Compound  Space group  Case  Functional  Remark  Result
amorphous Ta<sub>0.7</sub>P<sub>0.3</sub>O<sub>2.5</sub> gate dielectric on GaN  -  -  ML-r²SCAN with hybrid band edges  a learned potential made the glass; this method failed a lab check  electron barrier 1.65 eV
KBiCdBr6  P-31c  -  ML-DFT-HSE06  -  predicted band gap 4.24 eV
KGdCoO<sub>3</sub>  Cmcm, orthorhombic  -  ML-r²SCAN+U  -  shear modulus 29.1 GPa
Li<sub>2</sub>PaBr<sub>6</sub>  P4<sub>2</sub>/mnm, tetragonal  single Li ↔ Pa site swap, charge: 0  ML-r²SCAN+rVV10  -  energy to exchange two nearby atoms 2.50 eV
Au<sub>3</sub>ScO<sub>6</sub>  P-1, triclinic  point defect C<sub>O</sub>  ML-DFT-HSE06  further charges may be stable  transition level above valence band (+1/0) 0.95 eV
ZnPd(YO<sub>3</sub>)<sub>2</sub>  R-3, rhombohedral  -  ML-r²SCAN+U  -  shear modulus 53 GPa
Li<sub>3</sub>Se<sub>4</sub>  C2/m, monoclinic  (001) surface  ML-DFT-r2SCAN  -  adsorption energy of H2O by r2SCAN -0.42 eV
monolayer MoSi<sub>2</sub>N<sub>4</sub> on a TiC (100) electrode  -  -  ML-r²SCAN+rVV10  -  unrelaxed work of separation 0.39 J/m²
hexagonal LaCu<sub>2</sub> (10-11)/tetragonal Ba<sub>4</sub>As<sub>2</sub>O (001)  -  -  ML-r²SCAN+rVV10 with HSE06 band edges  this method failed a lab check  electron barrier -0.07 eV
amorphous B60Sr14Al14Pb12 oxide  -  -  ML-DFT-r2SCAN  a learned potential made the glass  static dielectric constant 7.8
Ru  P6<sub>3</sub>/mmc, hexagonal  dilute Mn impurity  ML-DFT-r2SCAN  -  heat of solution from its element 0.14 eV
Sc2OTe2  P21/c  (010) surface, from the bulk band edges  ML-DFT-HSE06  -  ionization energy 5.23 eV
C<sub>2</sub>H<sub>4</sub>N<sub>3</sub>O<sub>4</sub>PZn  Pca2<sub>1</sub>, orthorhombic  300 K  ML-DFT-r2SCAN  -  isotopically pure lattice thermal conductivity 1.18 W/(m K)
Cr<sub>2</sub>TiO<sub>5</sub>  Pbam, orthorhombic  -  ML-DFT-r2SCAN  -  electronic permittivity 6.41
Si<sub>2</sub>SnSe<sub>4</sub>S<sub>2</sub>  P-4m2, tetragonal  temperature: 300  ML-r²SCAN+rVV10  -  mean lattice thermal conductivity with one isotope of each element at 300 K by the Boltzmann equation in r2SCAN 5.2 W/(m K)
skutterudite RhAs<sub>3</sub>  -  -  ML-r²SCAN+rVV10  -  formation energy -0.51 eV/atom